crystal  theory  remark  density [g/cc]
amorphous tantalum strontium hafnium boron oxide (Ta0.43Sr0.28Hf0.16B0.13O1.87)  ML-r²SCAN+rVV10  a learned potential made the glass  6.63
amorphous Zr41Ti36La23 oxide  ML-r²SCAN+rVV10  a learned potential made the glass  5.20
amorphous silicon lithium boron oxide (Si0.62Li0.2B0.18O1.61)  ML-r²SCAN+rVV10  a learned potential made the glass  2.21
amorphous yttrium titanium hafnium oxide (Y0.44Ti0.33Hf0.23O1.78)  ML-r²SCAN+rVV10  a learned potential made the glass  5.88
amorphous Al64La36 oxynitride with 30% N  ML-r²SCAN+rVV10  a learned potential made the glass  4.59
amorphous aluminum barium niobium oxide (Al0.48Ba0.33Nb0.19O1.525)  ML-r²SCAN+rVV10  a learned potential made the glass  4.22
amorphous P34.7Sn1.8O9.5N53.9  ML-r²SCAN+rVV10  a learned potential made the glass  3.22
amorphous Si59La41 oxide  ML-r²SCAN+rVV10  a learned potential made the glass  4.26
amorphous Zn61Ga19Sn12In8 oxide  ML-r²SCAN+rVV10  a learned potential made the glass  5.82
amorphous Al61Zr36Hf3 oxide  ML-r²SCAN+rVV10  a learned potential made the glass  4.40
amorphous Si54Mg34B12 oxynitride with 15% N  ML-r²SCAN+rVV10  a learned potential made the glass  2.64
W-Si-La glass (23 at.% Si and 5 at.% La, balance W)  ML-r²SCAN  a learned potential made the glass  14.84
amorphous Ge-Se-Sn (35 at.% Se and 11 at.% Sn, balance Ge)  ML-r²SCAN+rVV10  a learned potential made the glass  5.16
amorphous Hf31.4Al5.7Sc1.1O38.9N22.8  ML-r²SCAN+rVV10  a learned potential made the glass  9.07
amorphous (Ga0.74Bi0.26)2O3  ML-r²SCAN+rVV10  a learned potential made the glass  6.24
amorphous Ge35Si22Te34Se9  ML-r²SCAN+rVV10  a learned potential made the glass  4.71